| Formula | Symmetry | System | Method | Result |
|---|---|---|---|---|
| La3GaO6 | C2/m | - | ML-r²SCAN, averaged at 300 K, over all directions | mean hole mass 2.8 mₑ |
| Mg4Ag | P2 | - | ML-r2SCAN | predicted band gap 0.0 eV |
| C6H15CdN9O3 | Cc | (33-1) surface | ML-r2SCAN | ionization potential 6.4 eV |
| orthorhombic NbNiZr₂ | Pnma, orthorhombic | (100) face | ML-r2SCAN | surface energy 2.0 J/m2 |